Surrogate-model predictions

Q: What does ML-predicted HSE06 give for antisite C on the Si sublattice neighboring a vanadium-on-C substitution in 3C-SiC?
A: The binding energy (positive if they attract) (C_Si(0) + vanadium_C(+2) → C_Si–vanadium_C(+2)) is 1.98 eV.

Task: estimate the ML-HSE06 result for a nearest-neighbor pair of substitutional nitrogen on the oxygen sublattice and lithium substituting for silicon in Si2N2O (space group Cmc21).
Answer: binding energy of the complex formed via Li_Si(+1) + N_O(0) → Li_Si–N_O(+1) 2.77 eV

Task: estimate the ML-predicted HSE06 result for the Fe_La-Hf_Al pair in rhombohedral LaAlO3.
Answer: energy lowering upon pairing, Fe_La(-1) + Hf_Al(+1) → Fe_La–Hf_Al(0) 0.54 eV

Task: estimate the surrogate HSE06 result for the 1NN complex of interstitial Ni with a single H interstitial in zinc-blende CdTe (space group F-43m).
Answer: defect-pair binding energy for H_i(-1) + Ni_i(0) → H_i–Ni_i(-1) 0.38 eV

Task: estimate the estimated HSE06 result for a complex of Sb at a Si site and a Li_i interstitial in Si-I.
Answer: energy lowering upon pairing, Sb_Si(+1) + Li_i(+1) + 2 e⁻ → Sb_Si–Li_i(0) -0.1 eV

Task: estimate the surrogate HSE06 result for one Be atom in an interstitial position immediately neighbouring one O atom in place of a host N atom in h-BN (space group P63/mmc).
Answer: fixed-charge binding energy (q = +3) -3.34 eV

Task: estimate the ML-estimated HSE06 result for Ag at a site normally held by Ge and the Si_Ge substitutional defect side by side in alpha-quartz GeO2 (space group P3121).
Answer: binding energy at E_F = the conduction band's bottom 0.2 eV

Task: estimate the ML-estimated HSE06 result for Zn on Zr's site next to interstitial F in monoclinic ZrO2.
Answer: binding energy (positive if they attract) (between neutral defects) 1.35 eV

Task: estimate the ML-predicted HSE06 result for substitutional sulfur on the oxygen sublattice next to antimony in place of one magnesium atom in rock-salt MgO.
Answer: fixed-charge binding energy (q = +2) 0.46 eV

Task: estimate the ML-predicted HSE06 result for a nearest-neighbor pair of a Li interstitial and I on the O site in wurtzite ZnO (space group P63mc).
Answer: binding energy with pair and constituents neutral -0.27 eV

Q: What does ML-predicted HSE06 give for the Ag_Si-Na_Si complex in zinc-blende SiGe (space group F-43m) (an ordered alloy)?
A: The binding energy (positive if they attract) (between neutral defects) is 0.57 eV.

Q: What does ML-predicted HSE06 give for the Be_In-O_i pair in bixbyite In2O3?
A: The binding energy, neutral complex from neutral partners is 1.43 eV.